Task: estimate the ML-r²SCAN and HSE06 result for thortveitite-type chromium(II) diphosphate.
Answer: electronic contribution to the dielectric constant 3.0

Q: What does ML-DFT (r2SCAN) give for Y2RuF2 in I4/mmm?
A: The ħω_p is 2.7 eV.

Task: estimate the ML-DFT (r2SCAN) result for SrGaSbS5 in C2/c, no. 15 (remark: without LO-TO splitting).
Answer: ω_max(Γ) 401 1/cm

Q: What does ML-HSE06 with spin–orbit coupling give for the GaAs–Al0.875Ga0.125P heterointerface (substrate: GaAs(001)) (remark: this method failed a lab check)?
A: The hole barrier from GaAs into Al0.875Ga0.125P is 0.8 eV.

Task: estimate the ML-DFT (r2SCAN) result for Mn4Ge in C2/m, no. 12.
Answer: estimated band gap 0.0 eV

Q: What does ML-HSE06 with spin–orbit coupling give for the In0.625Al0.375As0.875Sb0.125–Al0.6875Ga0.3125Sb heterointerface (substrate: InP(001)) (remark: this method failed a lab check)?
A: The electron barrier from In0.625Al0.375As0.875Sb0.125 into Al0.6875Ga0.3125Sb is 0.6 eV.

Task: estimate the ML-DFT (r2SCAN) result for Sr3Au3In8 in C2/m, no. 12.
Answer: intrinsic resistivity at 300 K 35 μΩ cm

Q: What does ML-DFT (r2SCAN) give for TaV(PO4)3 in R3c, no. 161 (at 300 K)?
A: The lattice contribution to thermal conductivity in the isotopically pure limit is 1.7 W m⁻¹ K⁻¹.

Q: What does ML-r²SCAN+rVV10 give for amorphous Ti68Zr17Al15 oxide (remark: a learned potential made the glass)?
A: The Young's modulus is 132 GPa.

Q: What does ML-DFT (r2SCAN) give for Y2Pt2Al in C2/c, no. 15?
A: The bulk elastic modulus is 115 GPa.

Q: What does ML-DFT (r2SCAN) give for Ba21Mg3GaCo2Ge8 in Pm, no. 6?
A: The ħω_p is 0.8 eV.

Q: What does ML-r²SCAN+rVV10 give for glassy Hf0.59Al0.41OxNy (N/(N+O) = 0.41) (remark: a learned potential made the glass)?
A: The Young's modulus is 168 GPa.

Q: What does ML-DFT (r2SCAN) give for InAlAs2(110) with an IrO2 overlayer?
A: The interfacial energy σ is -4.0 J/m^2.

Q: What does ML-r²SCAN+rVV10 give for monolayer ZrS2 on Mo(110)?
A: The unrelaxed work of adhesion is 2.5 J/m^2.

Q: What does ML-r²SCAN+rVV10 give for BaRaTiAg2Te5 in P1, no. 1 (remark: without LO-TO splitting)?
A: The ω_max(Γ) is 246 1/cm.

Q: What does ML-r²SCAN+rVV10 give for iron telluride(100) in Cmc21, no. 36?
A: The VBM depth below vacuum is 4.8 eV.

Task: estimate the ML model of a learned potential result for glassy As51Se28Si21.
Answer: mass density ρm 3.8 g/cm^3

Task: estimate the ML-r²SCAN+rVV10 result for HgGe2Bi2 in C2/m, no. 12.
Answer: estimated band gap 0.0 eV

Task: estimate the ML-DFT (r2SCAN) result for SmTl2InH2O8 in I-4, no. 82 (remark: without LO-TO splitting).
Answer: ω_max(Γ) 2826 1/cm

Task: estimate the ML-r²SCAN+rVV10 with HSE06 band edges result for a ZnSe(111)B/TaON(100) stack, coincidence cell 2.
Answer: hole barrier from ZnSe into TaON 1.9 eV

Q: What does ML-r²SCAN+rVV10 with HSE06 band edges give for Lu(0001)/K2PtCl6(110) (remark: this method failed a lab check)?
A: The electron injection barrier is 0.3 eV.

Task: estimate the ML-DFT (r2SCAN) result for BaNiO2(010) in Cmcm, no. 63.
Answer: E_surf 0.6 J/m^2

Q: What does ML-hybrid DFT (HSE06) give for CsNSe4 in P2/m?
A: The estimated band gap is 1.8 eV.

Task: estimate the ML-DFT (r2SCAN) result for La2Sc3Al4Pd12Pt in Im-3m, no. 229.
Answer: formation enthalpy -0.9 eV per atom

Q: What does ML-DFT (r2SCAN) give for Ba4CaCd4S9 in P-1?
A: The bulk elastic modulus is 44 GPa.

Q: What does ML-r²SCAN+rVV10 with HSE06 band edges give for R-3m PdCoO2(01-15) on P3121 Te(10-10) (remark: this method failed a lab check)?
A: The electron injection barrier is 0.3 eV.

Q: What does ML-DFT (r2SCAN) give for Ti12BeNbVMo in P3m1, no. 156?
A: The bulk elastic modulus is 120 GPa.

Task: estimate the ML-DFT (r2SCAN) result for InMoO4(O2) in P21/c.
Answer: r2SCAN high-frequency relative permittivity 3.6

Task: estimate the ML model of a dielectric-dependent hybrid with spin–orbit coupling result for the β-Al0.25In0.5Ga1.25O3–β-Al0.75Ga1.25O3 heterointerface (substrate: β-Ga2O3(010)) (remark: this method failed a lab check).
Answer: hole barrier from β-Al0.25In0.5Ga1.25O3 into β-Al0.75Ga1.25O3 0.1 eV

Q: What does ML-r²SCAN+rVV10 give for glassy Si0.38Zr0.39La0.23O1.885 (remark: a learned potential made the glass)?
A: The ΔEf is -3.4 eV per atom.

Q: What does ML-DFT (r2SCAN) give for AlAs(110) with an Y2In overlayer?
A: The interfacial energy σ is -0.9 J/m^2.

Task: estimate the ML-PBEsol+U result for Be2HgSe3 in Pm, no. 6.
Answer: electronic contribution to the dielectric constant 7.4